ML-r2SCAN with HSE06 band edges predicts that an Al dopant on a Mg site in ordered Mg0.75Zn0.25O [Pm-3m] (remark: further charges may be stable) has a (+/0) level relative to the valence band maximum of 4.18 eV.

ML-r2SCAN with HSE06 band edges gives a Te dopant on a Sb site in YBa2SbO6 [Fm-3m] (remark: further charges may be stable) a (+/0) level relative to the valence band maximum of 4.11 eV.

ML-r2SCAN with HSE06 band edges predicts that a F dopant on a Se site in TaTlSe3 [Pnma] (remark: further charges may be stable) has a (+/0) level relative to the valence band maximum of 0.74 eV.

ML-r2SCAN with HSE06 band edges gives a N dopant on an O site in ordered In0.5Ga1.5O3 [P-1] (remark: further charges may be stable) a (+/0) level relative to the valence band maximum of 1.09 eV.

ML-r2SCAN with HSE06 band edges gives a Lu dopant on a Pb site in PbZnAg2S4 [I-42m] (remark: further charges may be stable) a (+/0) level relative to the valence band maximum of 0.14 eV.

ML-DD-RSH-CAM predicts that a Cl dopant on an O site in ZrO2 [P21/c] (remark: further charges may be stable) has a (+/0) level relative to the valence band maximum of 5.71 eV.

ML-r2SCAN with HSE06 band edges gives Fe on Sc's site in SrCuScSe3 [P21/m] (remark: further charges may be stable) a (+/0) level relative to the valence band maximum of 0.12 eV.

ML-DD-RSH-CAM predicts that interstitial Cu in LaCuS2 [P21/c] (remark: further charges may be stable) has a (+/0) level relative to the valence band maximum of 2.44 eV.

ML-r2SCAN with HSE06 band edges predicts that an In dopant on a Sn site in Ta2SnO6 [C2/c] (remark: further charges may be stable) has a (+/0) level relative to the valence band maximum of 0.97 eV.

ML-HSE06 predicts that a Cl dopant on an O site in Bi2Se3O10 [C2/c] (remark: further charges may be stable) has a (+/0) level relative to the valence band maximum of 2.49 eV.

ML-r2SCAN with HSE06 band edges gives a vacancy on the La sublattice in La2OSe2 [Cmc21] (remark: further charges may be stable) a (+/0) level relative to the valence band maximum of 0.61 eV.

ML-r2SCAN+rVV10 with HSE06 band edges gives Ga on Si's site in Mg2SnSiAs4 [I-4] (remark: further charges may be stable) a (+/0) level relative to the valence band maximum of 0.08 eV.

ML-HSE06 gives a vacancy on the O sublattice in H3PO4 [Pmn21] (remark: further charges may be stable) a (+/0) level relative to the valence band maximum of 2.64 eV.

ML-HSE06 predicts that an Al dopant on a Be site in BeMgTe2 [P3m1] (remark: further charges may be stable) has a (+/0) level relative to the valence band maximum of 2.26 eV.

ML-HSE06 gives an Ir dopant on a Ge site in PtTiGe [F-43m] (remark: further charges may be stable) a (+/0) level relative to the valence band maximum of 0.67 eV.

ML-DD-RSH-CAM gives a Cr dopant on a Ti site in TiSrN2 [P4/nmm] (remark: further charges may be stable) a (+/0) level relative to the valence band maximum of 0.88 eV.